Machine-learning estimates, not calculations

- zinc-blende GaAs in F-43m, Sn on Ga's site next to interstitial Ni: surrogate HSE pair binding energy for Sn_{Ga}^1+ + Ni_{i}^0 -> (Sn_{Ga}-Ni_{i})^1+ (energy released on pairing) 0.04 eV
- rutile GeO2 in P42/mnm, (Se_{O}–B_{Ge}) defect complex: estimated HSE (remark: shallow levels aren't counted) (1-/0) acceptor level below the conduction band 2.07 eV
- alpha-Al2O3, (Li_{i}–Cl_{O}) defect complex: ML-estimated HSE pair binding energy for Fermi level at the conduction band minimum (energy released on pairing) 0.7 eV
- diamond cubic Si in Fd-3m, interstitial Li next to interstitial vanadium (V, which isn't a vacancy): ML-HSE pair binding energy for Li_{i}^1+ + vanadium_{i}^0 + e⁻ -> (Li_{i}-vanadium_{i})^0 (energy released on pairing) 0.65 eV
- m-ZrO2, (In_{Zr}–Cu_{Zr}) defect complex: ML-predicted HSE pair binding energy for Cu_{Zr}^0 + In_{Zr}^1- -> (Cu_{Zr}-In_{Zr})^1- (energy released on pairing) 0.61 eV
- monoclinic HfO2 in P21/c, Si on Hf's site next to interstitial Na: estimated HSE pair binding energy for Si_{Hf}^2- + Na_{i}^1+ -> (Si_{Hf}-Na_{i})^1- (energy released on pairing) 1.35 eV
- sinoite (Si2N2O), (Co_{i}–F_{O}) defect complex: ML-predicted HSE (remark: shallow levels aren't counted) (0/2+) transition level above the valence band 2.63 eV
- wurtzite ZnO in P63mc, Al on Zn's site next to interstitial N: estimated HSE (remark: shallow levels aren't counted) (1+/2+) double donor level above the valence band 0.35 eV
- Ge, (Cu_{i}–Zn_{Ge}) defect complex: ML-HSE pair binding energy for neutral defects (energy released on pairing) 1.52 eV
- wurtzite AlN in P63mc, Si on N's site next to interstitial O: ML-HSE (remark: shallow levels aren't counted) (1-/0) acceptor level above the valence band 3.02 eV
- SiC in F-43m, Bi migration by the vacancy mechanism, 3C, on C's site, paired with a vacancy of C, charge -2: estimated r²SCAN migration barrier 4.91 eV
- GaN, (Be_{i}–O_{N}) defect complex: ML-HSE pair binding energy for Fermi level in the middle of the gap (energy released on pairing) -1.23 eV